ML estimates (not first-principles results):

| Crystal | Functional | Remark | Density (d) [g/cm3] |
|---|---|---|---|
| amorphous ZrO2-Ta2O5-HfO2 (24.4 mol% HfO2 and 22 mol% Ta2O5, balance ZrO2) | ML-r2SCAN+rVV10 | a learned potential made the glass | 7.2 |
| amorphous Si0.8Zr0.2OxNy (N/(N+O) = 0.45) | ML-r2SCAN+rVV10 | a learned potential made the glass | 3.3 |
| amorphous Si66B26Co8 | ML-r2SCAN | a learned potential made the glass | 4.2 |
| amorphous Al0.55Y0.45O1.5 | ML-r2SCAN+rVV10 | a learned potential made the glass | 4.2 |
| B18Fe68Nb14 glass | ML-r2SCAN | a learned potential made the glass | 7.6 |
| amorphous Ta2O5-WO3 (45 mol% WO3, balance Ta2O5) | ML-r2SCAN+rVV10 | a learned potential made the glass | 6.7 |
| B16Co52Fe32 glass | ML-r2SCAN | a learned potential made the glass | 8.1 |
| amorphous Hf0.77La0.14Ti0.09O1.93 | ML-r2SCAN+rVV10 | a learned potential made the glass | 8.5 |
| amorphous Sn61W27In12 oxide | ML-r2SCAN+rVV10 | a learned potential made the glass | 6.6 |
| amorphous W0.64Zn0.31Hf0.05OxNy (N/(N+O) = 0.36) | ML-r2SCAN+rVV10 | a learned potential made the glass | 7.1 |
| amorphous As45Sb18Te37 | ML-r2SCAN+rVV10 | a learned potential made the glass | 5.5 |
| Co57Si24Ta19 glass | ML-r2SCAN | a learned potential made the glass | 10.2 |
| amorphous B73Sn17Si10 | ML-r2SCAN | a learned potential made the glass | 5.2 |
| amorphous Mo79Fe21 | ML-r2SCAN | a learned potential made the glass | 9.6 |
| amorphous S25Se53Si22 | ML-r2SCAN+rVV10 | a learned potential made the glass | 3.1 |
| amorphous Si0.95P0.05OxNy (N/(N+O) = 0.7) | ML-r2SCAN+rVV10 | a learned potential made the glass | 2.9 |
| Al12Co39Si18Ta31 glass | ML-r2SCAN | a learned potential made the glass | 10.7 |
| amorphous Ga3Te54Ti43 | ML-r2SCAN+rVV10 | a learned potential made the glass | 5.2 |
| amorphous Ge11S85Si4 | ML-r2SCAN+rVV10 | a learned potential made the glass | 2.2 |
| amorphous S27Sb34Ta39 | ML-r2SCAN+rVV10 | a learned potential made the glass | 9.1 |
| amorphous Si0.38Y0.33Al0.21Zr0.08OxNy (N/(N+O) = 0.18) | ML-r2SCAN+rVV10 | a learned potential made the glass | 3.9 |
| amorphous Ga26S27Te47 | ML-r2SCAN+rVV10 | a learned potential made the glass | 4.8 |
| amorphous Fe69B22Nb9 | ML-r2SCAN | a learned potential made the glass | 7.5 |
| amorphous Si0.81Mg0.19OxNy (N/(N+O) = 0.5) | ML-r2SCAN+rVV10 | a learned potential made the glass | 2.8 |